Please note that all values here are machine-learned estimates of the indicated method's results, not actual calculations or measurements. Some random noise has been added.

ML-DFT (r2SCAN) | an extra vanadium atom between lattice sites at the junction of Rh and Ge(001) (remark: an idealized interface) | interfacial segregation energy (energy at the preferred interface site, taking the semiconductor interior as zero) | about -3.2 eV
Using ML-hybrid DFT (HSE06), we find that the binding energy (positive if they attract) (between neutral defects) for a Pd-for-Ge substitution complexed with a Sr-for-Si substitution in zinc blende SiGe (ordered alloy) is 2.1 eV.
According to ML-DFT (r2SCAN), the separation energy per unit area (after relaxation, impurity kept on the side that minimizes the energy) for K(110) on Hf-terminated HfB2(0001) with chlorine at a coverage of 1.17 ML trapped beneath the film (remark: not checked against measurements) equals 0.6 J/m².
Checked the ML-DFT (r2SCAN) separation energy per unit area (after relaxation, impurity kept on the side that minimizes the energy) for Co(0001) in contact with N-terminated MoN(11-20) across an interface containing 8.1e14 atoms/cm² of oxygen (remark: not checked against measurements) and got 0.9 J/m².
Turning to W in an interstitial position complexed with Ag incorporated on the Ge sublattice in zinc-blende Si0.5Ge0.5 (alloy with ordered site occupancy), the ML-hybrid DFT (HSE06) binding energy (positive if they attract) (between neutral defects) amounts to 1.5 eV.
In ML-hybrid DFT (HSE06), the pair binding energy (energy cost of separating the pair) for neutral defects associated with interstitial Mo next to interstitial N in diamond-cubic Ge (Fd-3m) is 2.10 eV.
System: a vacancy decorated with three S and one B on adjacent substitutional sites in diamond cubic Si (Fd-3m); functional: ML-hybrid DFT (HSE06); overall cluster binding energy (all species neutral, positive when more stable than the fully separated parts): 9.1 eV.
Q: What is the ML-DFT (r2SCAN) relaxed adhesion energy (work per area to split the interface, minimized over which surface keeps the impurity) for CuZn(110) on GaN(10-10) with 4.1 atoms of oxygen per square nanometre trapped beneath the film (remark: not checked against measurements)? A: about 1.3 J/m².
Checked the ML-hybrid DFT (HSE06) binding energy of the complex for neutral pair from neutral constituents (isolated defects minus complex) for Bi on Si's site next to Co on Si's site in diamond cubic Si (Fd-3m) and got 1.5 eV.
[ML-DFT (r2SCAN)] The segregation energy per atom (most stable interface position minus a position inside the semiconductor) for a single titanium interstitial at the interface between a-Ti0.6Zn0.4O1.6 and SiGe(001) (remark: an idealized interface; a learned potential made the glass) is -3.38 eV.
With exchange and correlation described by ML-r2SCAN+rVV10, the relaxed work of adhesion for CoAl(110)/Ta-terminated tungsten carbide-structured TaN(10-11) with carbon at 11.1 atoms per nm² between film and substrate (remark: this method has passed no lab check, and failed one on pairs that react) is about 3.9 J/m².
Question: For one chlorine atom in an interstitial position at the plane of contact between Mo3Si (A15) and Ge(110) (remark: an idealized interface), what is the bulk-to-interface transfer energy (dopant energy at the best interface site minus that in the semiconductor) in ML-DFT (r2SCAN)? Answer: about -2.8 eV.
The interfacial work of separation obtained with ML-r2SCAN+rVV10 for Ti-terminated Ti2AlN(0001) coated with Bi(0001), with sulfur at a coverage of 2.00 ML at the boundary (remark: this method has passed no lab check, and failed one on pairs that react) is 0.5 J/m².
Method: ML-DFT (r2SCAN); property: impurity-modified work of separation; structure: a layer of Sn(100) on a substrate of Nb-terminated Nb2AlC(0001) with 6.0 silicon atoms per square nanometre sandwiched between them (remark: not checked against measurements); value: about 1.73 J/m².
This section concerns Bi on O's site next to F on O's site in cubic Y2O3 (Ia-3), whose binding energy (positive if they attract) (between neutral defects) in ML-hybrid DFT (HSE06) is 3.2 eV.
As for the Ni(111)/SnO2(110) interface after the addition of a sheet density of 8.2e14 boron atoms per cm² (remark: this method failed a lab check: a work of adhesion's change between two substrates), the relaxed interfacial work of separation with ML-r2SCAN+rVV10 comes out at 3.02 J/m².
In the case of the Co(0001)/baddeleyite-structured ZrO2(-111) interface with a sheet density of 9.0e14 silicon atoms per cm² (remark: this method failed a lab check: a work of adhesion's change between two substrates), the relaxed work of separation (cost per unit area of detaching the film, with the impurity on the more favourable face) from ML-r2SCAN+rVV10 is 1.2 J/m².
In the ML-DFT (r2SCAN) description of Ir(111) on B-terminated TiB2(0001) with hydrogen at a coverage of 0.44 ML trapped beneath the film (remark: not checked against measurements), the impurity-modified work of separation is 1.88 J/m².
